Machine-learning estimates, not calculations

## LaCu2(0001)/NaHF2(01-12)
ML-predicted r2SCAN+rVV10 results
remark: this method failed a lab check: work of separation
interface separation energy: 0.34 J m-2

## BaAg2(011)/AgScO2(0001)
ML-predicted r2SCAN+rVV10 results
remark: this method failed a lab check: work of separation
interface separation energy: 2.63 J m-2

## Be(0001) in contact with VB(101)
ML-predicted r2SCAN+rVV10 results
remark: this method has passed no lab check, and failed one on pairs that react
work of interfacial separation per unit area: 3.64 J m-2

## Cu(111)/SrGa2Te4(010)
ML-predicted r2SCAN+rVV10 results
remark: this method failed a lab check: work of separation
interface separation energy: 0.82 J m-2

## hexagonal Co(0001)/Nb5Si3(101)
ML-predicted r2SCAN+rVV10 results
interface separation energy: 3.98 J m-2

## Fd-3m LaPt2(110) on Fm-3m Ar(111)
ML-predicted r2SCAN+rVV10 results
remark: this method failed a lab check: work of separation
interface separation energy: 0.16 J m-2

## LaRh2(100)/CaSe(100)
ML-predicted r2SCAN+rVV10 results
remark: this method failed a lab check: work of separation
interface separation energy: 1.15 J m-2

## Fd-3m CoAl2O4(110) on Cmc21 HfGeTe4(010)
ML-predicted r2SCAN+rVV10 results
interface separation energy: 0.6 J m-2